Estimated by a model fitted to DFT

When Im-3m Ta(111) on P4mm BaTiO3(100) is calculated with estimated r2SCAN+rVV10 (remark: this method failed a lab check: work of separation), the interface separation energy is 3 J/m².
We ran estimated r2SCAN+rVV10 on Fm-3m TiC(100) on Pm-3m AuZn(111) and found that its interface separation energy is 2 J/m².
We ran estimated r2SCAN+rVV10 on Fm-3m Ir2P(110) on Ia-3 Gd2O3(110) (remark: this method failed a lab check: work of separation) and found that its interface separation energy is 1.7 J/m².
When a P42/mnm RuO2(100)/P-4m2 InGaSb2(001) [zincblende (100)] stack is calculated with estimated r2SCAN+rVV10 (remark: this method failed a lab check: work of separation), the interface separation energy is 1.2 J/m².
When a P63/mmc Ru(10-10)/I41md TaAs(103) stack is calculated with estimated r2SCAN+rVV10, the interface separation energy is 3.6 J/m².
We ran estimated r2SCAN+rVV10 on a Fm-3m Co2MnAl(100)/I41/amd YSi2(001) stack and found that its interface separation energy is 4.5 J/m².
We ran estimated r2SCAN+rVV10 on a Fm-3m Al(110)/P42/mnm TaO2(101) stack and found that its interface separation energy is 1.8 J/m².
When a Pbcn Mo2C(010)/Fd-3m HfW2(111) stack is calculated with estimated r2SCAN+rVV10, the interface separation energy is 5.5 J/m².